Machine-learning estimates, not calculations

## TaAs<sub>2</sub> (10-1) (C2/m) on Ba<sub>2</sub>ZrO<sub>4</sub> (110) (I4/mmm)
ML-predicted r2SCAN+rVV10 results
remark: this method failed a lab check: work of separation
work of separation W<sub>sep</sub>: 0.8 J/m²

## Pm-3m FeCo(110) on Fm-3m Na2S(111)
ML-predicted r2SCAN+rVV10 results
remark: this method failed a lab check: work of separation
work of separation W<sub>sep</sub>: 0.5 J/m²

## La (111) coating on β-gallia-type Ga<sub>2</sub>O<sub>3</sub> (100)
ML-predicted r2SCAN+rVV10 results
remark: this method failed a lab check: a work of adhesion's change between two substrates
work of separation W<sub>sep</sub>: 1.5 J/m²

## Ta<sub>2</sub>Si (112) (I4/mcm) on SrAg<sub>5</sub> (0001) (P6/mmm)
ML-predicted r2SCAN+rVV10 results
work of separation W<sub>sep</sub>: 2.6 J/m²

## Ac (111) (Fm-3m) on Mo<sub>2</sub>C (010) (Pbcn)
ML-predicted r2SCAN+rVV10 results
work of separation W<sub>sep</sub>: 3.4 J/m²

## V<sub>3</sub>S (101) (I-42m) on HfRu (110) (Pm-3m)
ML-predicted r2SCAN+rVV10 results
work of separation W<sub>sep</sub>: 3.6 J/m²

## WC (11-20) (P-6m2) on TiGa<sub>3</sub> (101) (I4/mmm)
ML-predicted r2SCAN+rVV10 results
work of separation W<sub>sep</sub>: 3.7 J/m²

## Nb<sub>2</sub>B<sub>3</sub> (010) (Cmcm) on Ta<sub>2</sub>C (0001) (P-3m1)
ML-predicted r2SCAN+rVV10 results
work of separation W<sub>sep</sub>: 4.7 J/m²

## R-3m CaCN2(01-12) on P2/c Lu2WO6(100)
ML-predicted r2SCAN+rVV10 results
work of separation W<sub>sep</sub>: 1 J/m²

## CoAl (110) coating on Ta<sub>2</sub>Si (112)
ML-predicted r2SCAN+rVV10 results
remark: this method has passed no lab check, and failed one on pairs that react
work of separation W<sub>sep</sub>: 3.8 J/m²

## Fm-3m KI(100) on Fd-3m Lu2Ti2O7(100)
ML-predicted r2SCAN+rVV10 results
work of separation W<sub>sep</sub>: 0.6 J/m²

## Im-3m Cr(100) on P6/mmm ZrB2(10-11)
ML-predicted r2SCAN+rVV10 results
work of separation W<sub>sep</sub>: 3.8 J/m²

## Yb (110) (Fm-3m) on CrSb (0001) (P6<sub>3</sub>/mmc)
ML-predicted r2SCAN+rVV10 results
work of separation W<sub>sep</sub>: 1.9 J/m²

## Na (110) (Im-3m) on Gd<sub>2</sub>BiO<sub>2</sub> (001) (I4/mmm)
ML-predicted r2SCAN+rVV10 results
work of separation W<sub>sep</sub>: 1.4 J/m²

## Tb (0001) (P6<sub>3</sub>/mmc) on TmIn<sub>3</sub> (100) (Pm-3m)
ML-predicted r2SCAN+rVV10 results
work of separation W<sub>sep</sub>: 2.5 J/m²

## P42/mnm V8N(100) on Fm-3m K2Se(111)
ML-predicted r2SCAN+rVV10 results
remark: this method failed a lab check: work of separation
work of separation W<sub>sep</sub>: 1 J/m²

## LuIr<sub>2</sub> (110) (Fd-3m) on LaZn (110) (Pm-3m)
ML-predicted r2SCAN+rVV10 results
work of separation W<sub>sep</sub>: 3.8 J/m²

## CoSi<sub>2</sub> (111) (Fm-3m) on MgBr<sub>2</sub> (0001) (P-3m1)
ML-predicted r2SCAN+rVV10 results
remark: this method failed a lab check: work of separation
work of separation W<sub>sep</sub>: 0.3 J/m²

## I4/mmm BaO2(001) on P-3m1 BaMg2As2(0001)
ML-predicted r2SCAN+rVV10 results
work of separation W<sub>sep</sub>: 0.8 J/m²

## Co<sub>2</sub>B (101) (I4/mcm) on ScTe (10-10) (P6<sub>3</sub>/mmc)
ML-predicted r2SCAN+rVV10 results
work of separation W<sub>sep</sub>: 1.7 J/m²

## Ca<sub>3</sub>SiO (001) (Pnma) on K<sub>3</sub>AuO (110) (Pm-3m)
ML-predicted r2SCAN+rVV10 results
work of separation W<sub>sep</sub>: 1 J/m²

## V (110) (Im-3m) on HfO<sub>2</sub> (10-1) (P2<sub>1</sub>/c)
ML-predicted r2SCAN+rVV10 results
remark: this method failed a lab check: work of separation
work of separation W<sub>sep</sub>: 2.5 J/m²

## Pm-3m SmRh(100) on Cmcm ScSi(111)
ML-predicted r2SCAN+rVV10 results
work of separation W<sub>sep</sub>: 3.5 J/m²

## Fm-3m HoTe(100) on Pm-3n V3Ge(100)
ML-predicted r2SCAN+rVV10 results
work of separation W<sub>sep</sub>: 1.9 J/m²

## Ta (110) (Im-3m) on PdAs<sub>2</sub> (100) (Pa-3)
ML-predicted r2SCAN+rVV10 results
work of separation W<sub>sep</sub>: 3.6 J/m²

## I4/mcm TiSb2(101) on P-3m1 PtSe2(0001)
ML-predicted r2SCAN+rVV10 results
work of separation W<sub>sep</sub>: 0.6 J/m²

## Mo (100) (Im-3m) on Ca<sub>4</sub>Al<sub>6</sub>O<sub>13</sub> (100) (I-43m)
ML-predicted r2SCAN+rVV10 results
remark: this method failed a lab check: work of separation
work of separation W<sub>sep</sub>: 2 J/m²

## Fe<sub>3</sub>Al (110) (Fm-3m) on Ta (110) (Im-3m)
ML-predicted r2SCAN+rVV10 results
work of separation W<sub>sep</sub>: 4.7 J/m²

## Pd(001) on LiTaO3(10−10) (lithium niobate structure)
ML-predicted r2SCAN+rVV10 results
remark: this method failed a lab check: a work of adhesion's change between two substrates
work of separation W<sub>sep</sub>: 1.1 J/m²

## NiAl (110) (Pm-3m) on V<sub>2</sub>C (110) (Pbcn)
ML-predicted r2SCAN+rVV10 results
work of separation W<sub>sep</sub>: 4.1 J/m²

## I4/mmm Th2N2Te(101) on Immm Na2PtO2(011)
ML-predicted r2SCAN+rVV10 results
work of separation W<sub>sep</sub>: 1 J/m²

## Pnma Cr3C(001) on Ibam Ba2ZnAs2(110)
ML-predicted r2SCAN+rVV10 results
remark: this method failed a lab check: work of separation
work of separation W<sub>sep</sub>: 1.6 J/m²